Estimates from a network trained on simulations for possibly hypothetical materials:

Q: What does ML-DFT-r2SCAN give for NiTi3Cu2 (P63mc)?
A: The spontaneous magnetization is 0.101 T.

Q: What does ML-DFT-r2SCAN give for tetragonal FeSiB$_2$ (I-4m2)?
A: The energetic preference for ferromagnetism over the lowest-lying alternative ordering is -21 meV per magnetic atom.

Task: estimate the ML-r2SCAN+rVV10 result for CoRh2S4 (C2/m).
Answer: inverse volume compressibility 99 GPa

Q: What does ML-DFT-r2SCAN give for orthorhombic Sm$_3$AlTe$_6$ (Cmc2$_1$)?
A: The m$_h$* along c is 0.71 m0.